At the ML-r2SCAN meta-GGA level, BaNa2(SeO4)2 in R-3m shows a me* of 0.52 m_0.
At the ML-r2SCAN meta-GGA level, the interface between crystalline Mo₃Ni and a-HfO₂, with 4.5 interfacial O atoms per nm² (remark: a learned potential made the glass; this method failed a lab check) shows an effective workfunction Φ_eff of 4.43 eV.
At the ML-r2SCAN meta-GGA level, the (102) surface plane of CrFeK₄O₈ in #11 shows a surface energy of 0.30 J m-2.
According to ML-HSE06 hybrid DFT, Seᵢ in Ca₃Se₂Te in #59 (remark: further charges may be stable) has a transition level ε(+1/0) measured from the VBM of 0.06 eV.
According to ML-HSE06 hybrid DFT, As₁₀Cs₆Ga₆In₄O₅Rb₄ in #12 has an estimated energy gap of 1.51 eV.
According to ML-r2SCAN meta-GGA, Co₂InTi₂ in #127 has a plasma energy of 2.57 eV.
According to ML-r2SCAN+rVV10, SrSe in Fm-3m (at 300 K) has a lattice contribution to thermal conductivity in the isotopically pure limit of 16.7 W/(m K).
At the ML-r2SCAN+U level, BF₆Fe in #148 shows a mh of 11.1 m_0.